Calculated results with some random noise added

Formula, Symmetry, Case, Method, Remark, Result
monoclinic HfO2, P21/c, nearest-neighbour pair of Al occupying one Hf site and substitutional Sn on the Hf site, approximate HSE06, -, transition level below conduction band (-1/-3) 1.27 eV
ZnSe, F-43m, "migration of interstitial Ni, zinc-blende, charge +1, unpaired electrons: 1", approximate r2SCAN, "The search reached its limit of time before it had tried every likely hop, so a lower path is likelier than usual", migration barrier (in all three dimensions) 0.03 eV
α-quartz SiO2, -, Ga replacing a Si atom next to a Ga_Si substitution, approximate HSE06, -, ε(-1/-2) above the valence band maximum 3.25 eV
HfZrO4, Pc, "nearest-neighbour pair of the Al_Zr substitutional defect and Ta on the Hf sublattice, an ordered alloy", approximate HSE06, the host may rearrange around Al_Zr–Ta_Hf(+2); the host may rearrange around Al_Zr(+1), binding energy (Fermi level at the host's own trapped hole's level) 0.45 eV